Learned estimates of DFT results for possibly hypothetical materials (not calculations).

[ML-r2SCAN+U+rVV10] RbVF₆ (P3̄1c): formation energy = -2.97 eV/atom
[ML-DD-RSH-CAM] BaSiS₃ (Pnma), selenium-on-silicon substitution (Se(Si)) (remark: further charges may be stable): transition level above valence band (0/-1) = 2.68 eV
[ML-RPBE] RuZnGa₂ (Fm3̄m), (110)-oriented surface: adsorption energy of O by RPBE = 0.27 eV
[ML-RPBE] Tc₃Pt (Pmm2), (010)-oriented surface: adsorption energy of N by RPBE = -0.97 eV
[ML-r2SCAN] Ni₃Ge/Cd₂SeTe(001) stack: interface energy = 1.13 J/m²
[ML-r2SCAN+rVV10] Tl₃ScSb₂Se₆ (C2/m): formation energy = -0.74 eV/atom
[ML-r2SCAN] a-SiO₂/a-HfO₂ heterostructure with a ternary oxide interlayer of 50 cation% B and 50 cation% Sc (remark: a learned potential made the glass; this method failed a lab check; the HfO2 is largely crystalline): threshold shift = -0.173 V
[ML-r2SCAN+rVV10] amorphous magnesium-carbon-nitrogen (27 at.% Mg, 47 at.% C and 26 at.% N, 3.053 g/cc) (remark: a learned potential made the glass): Young's modulus = 342 GPa
[ML-HSE06] amorphous Y-doped SiO₂ (14 cation % Y) (remark: a learned potential made the glass): predicted gap with tail states = 6.06 eV
[ML-r2SCAN+rVV10 with HSE06 band edges] Pa-3 RuTe2(100) on P-3m1 Pd3P2S8(0001): valence offset (film less substrate) = 1.21 eV
[ML-r2SCAN+rVV10] Y(NO₃)₃ (P2₁/c): mean electron effective mass = 3.9 m_e
[ML-r2SCAN+rVV10] a-(Si₀.₇₈Ti₀.₂₂)O₂ (remark: a learned potential made the glass): formation energy = -3.02 eV/atom
[ML-r2SCAN] ScMg₄Mn (P312): shear modulus = 25.0 GPa
[ML-r2SCAN with HSE06 band edges] RbTaO3 (C2/m), K on Rb's site, in the growth that favours it most (remark: further charges may be stable): formation energy with Fermi level in mid gap = 0.05 eV
[ML-r2SCAN] NaCd₃O₄ (Cmmm): bulk modulus = 118 GPa
[ML-r2SCAN+U+rVV10] Cs₂CdNiBr₆ (Fm3̄m): predicted band gap = 1.75 eV
[ML-r2SCAN] CuGe2P3 (Imm2), (100) surface: surface energy = 0.85 J/m2
[ML-r2SCAN] Tm₃Sn₂ClO₄F₆ (Cc): shear modulus = 43.4 GPa
[ML-r2SCAN] Li₆Ga₅N₇ (C222₁), (001)-oriented surface: ionization energy = 3.94 eV
[ML-r2SCAN+rVV10 with HSE06 band edges] RuAl(110) on LiNbO3(11−20) (lithium niobate structure): electron barrier = 1.06 eV
[ML-r2SCAN] solid solution of iodine in silver at a temperature of 600 K: free energy of segregation to grain boundaries = -0.63 eV
[ML-HSE06] MgNiAs2O6 (P1), (01-1) surface, from the bulk band edges: ionization energy = 7.60 eV
[ML-r2SCAN+rVV10 with HSE06 band edges] K₂SnCl₆(110) (Fm3̄m)/Bi₂O₃(010) (P2₁/c): valence offset (film less substrate) = -2.47 eV
[ML-r2SCAN] niobium-cobalt-boron metallic glass (58 at.% Nb, 24 at.% Co and 18 at.% B) (remark: a learned potential made the glass; the modulus is about 15% above a fully relaxed glass's): Young's modulus = 158 GPa